These calculated values have been blurred a little, so none is exact

| Crystal | Space group | System | Method | Remark | Result |
|---|---|---|---|---|---|
| bixbyite In2O3 | Ia-3 | vacancy on the O sublattice directly beside substitutional C on the O site | approximate HSE06 | the host may rearrange around C_O–v_O(+4) | charge transition level (+4/0) below the conduction band minimum 0.14 eV |
| cubic ZnTe | - | Cl_Te-Cl_Te complex | approximate HSE06 | the host may rearrange around Cl_Te–Cl_Te(0) | transition level below conduction band (+2/0) 0.98 eV |
| hexagonal BN | - | complex of one O atom in place of a host N atom and C at a site normally held by N at nearest-neighbour separation | approximate HSE06 | - | CBM-referenced depth of ε(+1/0) 4.37 eV |
| α-SnO | P4/nmm | first-neighbour pair formed by the In-on-Sn substitution and a single O vacancy | approximate HSE06 | - | transition level below conduction band (+1/-1) 0.28 eV |
| wurtzite AlN | - | Li on Al's site | approximate HSE06 | - | -1/-2 transition level relative to the CBM (downward) 3.66 eV |
| α-Al2O3 | R-3c | extra Cu atom between lattice sites and the La_Al substitutional defect side by side | approximate HSE06 | La_Al–Cu_i(+4) may not be converged | ε(+4/+3) measured down from the conduction band edge 8.39 eV |
| rhombohedral LaAlO3 | R-3c | Mg on Al's site | approximate HSE06 | - | 0/-1 level below the conduction band minimum 4.88 eV |
| wurtzite GaN | P63mc | Mn substituting for Ga immediately neighbouring a single C atom replacing N | approximate HSE06 | - | -1/-2 transition level relative to the CBM (downward) 0.35 eV |
| 4H-SiC | - | complex of N replacing a C atom and a Si vacancy | approximate HSE06 | N_C–v_Si can rearrange into a lower defect | CBM-referenced depth of ε(-2/-3) -0.47 eV |